Surrogate-model predictions

[estimated r2SCAN+rVV10] cubic HfN (100)/orthorhombic Hf3AlN (010) junction: work of separation = 2.82 J/m2
[estimated r2SCAN+rVV10] tetragonal SnO2 (100)/monoclinic V2O5 (001) junction: work of separation = 0.22 J/m2
[estimated r2SCAN+rVV10] tetragonal CrO2 (100)/cubic MgAu (100) junction: work of separation = 2.77 J/m2
[estimated r2SCAN+rVV10] P213 CoSi(100) on P63/mmc Tm(0001): work of separation = 3.96 J/m2
[estimated r2SCAN+rVV10] Pm-3m LaPb3(111) on Fm-3m AgBr(111) (remark: this method failed a lab check: work of separation): work of separation = 0.9 J/m2
[estimated r2SCAN+rVV10] Pd (111)/TaN-terminated TaN (0001) (ε-TaN type) stack (remark: this method has passed no lab check, and failed one on pairs that react): work of separation = 2.49 J/m2
[estimated r2SCAN+rVV10] Pm-3m SrTiO3(100) on P42/mnm GeO2(100): work of separation = 0.88 J/m2
[estimated r2SCAN+rVV10] tetragonal Ti2N (110)/tetragonal BAsO4 (100) junction (remark: this method failed a lab check: work of separation): work of separation = 3.61 J/m2